Estimates from a network trained on simulations for known or invented materials (not simulated directly)

At the ML-r2SCAN level, the (112̄0) face of Zn₅S₄O [P3m1] shows a r2SCAN Ead(CH₃) of 1.32 eV.
According to ML-RPBE, the (110) face of ScTaNbO₆ (scandium tantalum niobium oxide) [P4₂nm] has a RPBE ΔE_ads(*H) of 0.25 eV.
At the ML model of the study of adsorption in HSE06+D4 (starting from r2SCAN's structures) level, the (100) face of Cr₃SnTe₂ (chromium tin telluride) [C2] shows a ΔE_ads of H (HSE06-D4) of -0.11 eV.
At the ML-RPBE level, the (10-12) surface of TbAsIn [P-62m] shows a RPBE ΔE_ads(*O) of -1.38 eV.
At the ML model of the study of adsorption in HSE06 (starting from r2SCAN's structures) level, the (010) surface of MnRu6In5 [Cmmm] shows an adsorption energy E_ads of OH calculated with the HSE06 hybrid functional of -0.02 eV.
At the ML model of the study of adsorption in HSE06+D4 (starting from r2SCAN's structures) level, the (112) surface of La3TaO7 [Cmcm] shows an adsorption energy E_ads of OH calculated using HSE06 with the D4 dispersion correction of 0.76 eV.
At the ML-RPBE level, the (110) face of intermetallic CeRhCu₂ [Cmcm] shows a RPBE ΔE_ads(*N) of -0.66 eV.
According to an ML model of the study of adsorption in HSE06 (starting from r2SCAN's structures), the (010) face of TlNpVO₆ (thallium neptunium vanadium oxide) [C2] has an E_ads(H) from HSE06 of -0.72 eV.